Machine-learning estimates, not calculations

Ta (110)/corundum-type In2O3 (0001) was studied in ML-estimated r²SCAN+rVV10 (remark: this method failed a lab check: a work of adhesion's change between two substrates), where its work of interfacial separation per unit area equals 3.63 J/m².
Within ML-estimated r²SCAN+rVV10, NbP (101) covered by NdSb (100) is found to have an interface separation energy of 1.75 J/m².
Within ML-estimated r²SCAN+rVV10, Pm-3m TmAu(110) on P63/mmc Na3As(10-10) (remark: this method failed a lab check: work of separation) is found to have an interface separation energy of 0.86 J/m².
Within ML-estimated r²SCAN+rVV10, Im-3m W(110) on Pm-3m Sr3BiN(110) (remark: this method failed a lab check: work of separation) is found to have an interface separation energy of 1.05 J/m².
CuZn (110)/HfSiO4 (100) was studied in ML-estimated r²SCAN+rVV10 (remark: this method failed a lab check: a work of adhesion's change between two substrates), where its work of interfacial separation per unit area equals 0.82 J/m².
Cd (10-10) covered by Y2C (0001) was studied in ML-estimated r²SCAN+rVV10, where its interface separation energy equals 2.07 J/m².
Within ML-estimated r²SCAN+rVV10, Pt3Te4 (0001) covered by Cu3Ge (001) is found to have an interface separation energy of 1.08 J/m².
Within ML-estimated r²SCAN+rVV10, TbHg (110) covered by CrO2 (110) is found to have an interface separation energy of 3.59 J/m².